Every entry in this file is a machine-learned estimate of what the listed functional would return, not a calculated or measured result. Some random noise has been added.

The value we adopt for the ML-r2SCAN+rVV10 relaxed work of separation of a layer of Rh(111) on a substrate of TiO2(110) (rutile structure) with a sheet density of 5.2e14 B atoms per cm² sandwiched between them (remark: this method failed a lab check: a work of adhesion's change between two substrates) is 2.4 J/m2.
Our ML-r2SCAN+rVV10 estimate of the relaxed work of separation (cost per unit area of detaching the film, with the impurity on the more favourable face) for Rh(111) on LaAlO3(10-10) (rhombohedral perovskite structure) with Mg at an areal density of 10.7 nm^-2 between them (remark: this method failed a lab check: a work of adhesion's change between two substrates) is about 1.19 J/m².
If ML-r2SCAN is used for the Ag(001)/TaSi2(0001) (C40 structure) boundary decorated with a sheet density of 1.4e15 F atoms per cm² (remark: not checked against measurements), the resulting impurity-modified work of separation is 0.90 J/m2.
If you need the relaxed work of separation (impurity left on the energetically preferred surface) for a film of Cu(001) on TiSi-ended Mn5Si3-type Ti5Si3(0001) with 10.5 atoms of B per square nanometre at the interface (remark: this method has passed no lab check, and failed one on pairs that react), ML-r2SCAN+rVV10 gives 2.97 J/m2.
Based on ML-r2SCAN, the relaxed work of adhesion for the Sn(100)/zircon-type ZrSiO4(100) interface after the addition of 11.4 atoms/nm² of Cl (remark: not checked against measurements) is estimated at 0.1 J/m2.
For Ag(001) in contact with quartz-type SiO2(0001) across an interface containing 0.67 ML of B (remark: this method failed a lab check: a work of adhesion's change between two substrates), the relaxed work of adhesion at the ML-r2SCAN+rVV10 level of theory is 0.23 J/m2.
What does ML-r2SCAN+rVV10 give for the work of separation after relaxation of the interface between Ir(111) and Pt-ended PtCoO2(0001) (delafossite structure) containing S impurities at 8.3e14 cm⁻² (remark: this method has passed no lab check, and failed one on pairs that react)? 2.7 J/m2.
ML-r2SCAN+rVV10 predicts the relaxed work of separation (impurity left on the energetically preferred surface) for the Zn(0001)/CrB-type NbB(111) boundary decorated with C at a coverage of 1/2 ML (remark: this method has passed no lab check, and failed one on pairs that react) to be about 1.0 J/m2.
With the ML-r2SCAN functional, the relaxed work of separation (impurity left on the energetically preferred surface) for NiAl(110) deposited over 8.9e14 atoms/cm² of Cl on HfO2(111) (baddeleyite structure) (remark: not checked against measurements) works out to 0.14 J/m².
